Surrogate-model predictions

1. monoclinic Ga2O3, Cu_Ga-Zr_Ga pair: estimated HSE06 (remark: shallow levels aren't counted) ε(+1/0) referenced to the valence band edge 1.3 eV
2. alpha-quartz SiO2 (space group P3221), C replacing an O atom next to a Se_O substitution: ML-HSE06 (remark: shallow levels aren't counted) position of the +2/+1 level above the VBM 2.2 eV
3. zinc-blende GaAs, first-neighbour pair formed by an extra H atom between lattice sites and the Ge-on-Ga substitution: ML-predicted HSE06 (remark: shallow levels aren't counted) depth of the +2/0 level below the CBM 0.98 eV
4. SiC (space group F-43m), vacancy-mediated tungsten diffusion, 3C, on Si's site, paired with a vacancy of Si, charge -2: ML-predicted r2SCAN diffusion barrier 4.22 eV
5. zinc-blende ZnTe, Cr_int in charge state +1: ML-predicted HSE06 migration energy 0.53 eV
6. monoclinic HfO2, Lu replacing a Hf atom paired with an extra, interstitial O atom: ML-predicted HSE06 binding energy of the pair in charge state 0 0.61 eV
7. zinc-blende AlAs, Cd occupying one Al site and the V_Al defect on neighbouring sites: surrogate HSE06 equilibrium binding energy at mid-gap 0.02 eV
8. bulk 2H-MoS2, Al on the Mo sublattice and the Na interstitial side by side: ML-predicted HSE06 (remark: shallow levels aren't counted) transition level above valence band (-1/-2) 0.59 eV